Surrogate-model predictions for possibly hypothetical materials (not simulated directly).

We ran ML-DFT (r2SCAN) on orthorhombic VHfN<sub>2</sub> (Pbcm) and found that its shear modulus μ is 167 GPa.

We ran ML-DFT (r2SCAN) on trigonal KScSiO<sub>4</sub> (P31c) and found that its mean κ<sub>lat</sub> at 300 K with no phonon–isotope scattering (r2SCAN phonon BTE) is 2.06 W m-1 K-1.

We ran ML-DFT (r2SCAN) on a-SiO<sub>2</sub>/(Cs,Ba)O<sub>x</sub>/a-HfO<sub>2</sub> (Cs:Ba = 75:25 in the interlayer) (remark: a learned potential made the glass; this method failed a lab check; the HfO2 is largely crystalline) and found that its threshold voltage shift ΔV<sub>th</sub> is -2.076 V.

When HfPt3 on BeTe(001) is calculated with ML-DFT (r2SCAN), the interface energy E<sub>int</sub> is 1.29 J/m2.

We ran ML-r2SCAN+rVV10 on the (100) surface of CuAlGeSe4 (I-4) and found that its VBM depth below vacuum is 5.61 eV.

When S<sub>F</sub> in triclinic K<sub>3</sub>RbTcO<sub>5</sub>F<sub>7</sub> (P-1) is calculated with ML-hybrid DFT (HSE06) (remark: further charges may be stable), the donor level (+/0) above E<sub>v</sub> is 1.50 eV.

We ran ML-PBE0 on orthorhombic Sr<sub>3</sub>BAs<sub>3</sub>O<sub>12</sub> (Ibca) (remark: without LO-TO splitting) and found that its highest-frequency Γ mode without LO–TO splitting is 1080 cm-1.

When a neutral Pd vacancy in Pd3AuTe8 (Imma) (Pd-rich) is calculated with ML-DFT (r2SCAN), the energy of formation is 1.61 eV.

We ran ML-DFT (r2SCAN) on monoclinic CaMnNbN<sub>3</sub> (Cc) (temperature: 300) and found that its mean κ<sub>lat</sub> at 300 K with no phonon–isotope scattering (r2SCAN phonon BTE) is 7.5 W m-1 K-1.

When triclinic CsW(AsO<sub>4</sub>)<sub>2</sub> (P-1) is calculated with ML-r2SCAN+U, the CBM effective mass is 2.67 m₀.

We ran ML-DFT (r2SCAN) on trigonal AgPt<sub>2</sub>O<sub>6</sub> (P-31m) and found that its formation energy is -0.41 eV atom⁻¹.

We ran ML-DD-r2SCANH with spin-orbit coupling on hexagonal Cs<sub>3</sub>Ir<sub>3</sub>W<sub>13</sub>S<sub>32</sub> (P-6) and found that its estimated energy band gap is 2.12 eV.